These calculated values have been blurred a little, so none is exact.

For reference, the approximate r2SCAN (Ansatz, relaxing) segregation energy per defect for a Σ11(332) grain boundary in Cu, second form, with O in hole 1 is -1.27 eV.
Result for a Be3Hf gate electrode on a-ZrO2 (remark: a learned potential made the glass), approximate r2SCAN level, unrelaxed work of separation: about 3.7 J/m².
The approximate r2SCAN with hybrid band edges data give the electron barrier for amorphous Ti0.6Y0.4O1.8 on GaN (remark: a learned potential made the glass; this method failed a lab check: barrier for electrons) as 1.52 eV.
For Ti migration by the vacancy mechanism in Au (Fm-3m, fcc, on Au's site, paired with a vacancy of Au), the solute-vacancy binding energy (positive if they attract) expected from approximate r2SCAN is 0.12 eV.
Applied to a (11-24) grain boundary in Ru with C in hole 2, approximate r2SCAN (Ansatz, on a learned potential's structure, grain ang: 14, mesh ang: 32, relaxed ang: 10) gives the segregation energy per defect as -1.38 eV.
The approximate r2SCAN with HSE06 band edges result for the hole barrier of HfC on AlGaN2(0001) (remark: this method failed its lab check) is about 1.0 eV.
System: the Ti-Al pair (Ti_Si–Al_Si) in 4H-silicon carbide; functional: approximate r2SCAN; lowest energy found relative to the nearest pair (charge -1, 4.36 Å apart): 0.20 eV.
System: bismuth selenide monolayer contacted by tungsten(111) (remark: the sheet didn't stay whole); functional: approximate r2SCAN+rVV10; unrelaxed work of separation: about 4.70 J/m².
For P on Se's site next to P on Se's site in 2H-WSe2 (P63/mmc) (remark: P_Se–P_Se(-1) has its parts in two layers), the approximate r2SCAN binding energy (positive if they attract) (P_Se(-1) + P_Se(0) → P_Se–P_Se(-1)) is 0.1 eV.
We consider Si0.75Ge0.25 on (110) Si with In substitution for either Ge or Si at the interface (1.19·10¹⁴ at./cm²) (remark: the alloy is an ordered stand-in), for which the approximate HSE06 segregation energy (from the interior of Si0.75Ge0.25) is about 0.01 eV.
If you need the migration barrier (in all three dimensions) for migration of the P_N–V_N pair in wurtzite gallium nitride (P63mc, #186, 1+ charge state), approximate HSE06 gives 4.6 eV.
Within the approximate r2SCAN approximation, the binding energy (positive if they attract) (Si_Hf(-2) + Si_Hf(-2) → Si_Hf–Si_Hf(-4)) for the Si-Si pair (Si_Hf–Si_Hf) in HfSiO4 (hafnium silicate) (I41/amd, #141) (remark: some electrons of Si_Hf–Si_Hf(-4) may be the host's own; Si_Hf–Si_Hf(-4) may not be converged) takes the value 1.17 eV.
Our approximate r2SCAN+rVV10 with HSE06 band edges estimate of the valence offset (film less substrate) for the bismuth oxyiodide (001) (P4/nmm)/magnesium indium sulfide (100) (Fd-3m) heterojunction is about 0.1 eV.
The transition level below conduction band (-1/-3) obtained with approximate HSE06 for the vacancy-Ta pair (V_Zr–Ta_Hf) in ordered Hf0.5Zr0.5O2 (Pc, #7, ordered alloy) (remark: Ta_Hf–v_Zr can rearrange into a lower defect) is about 3.84 eV.
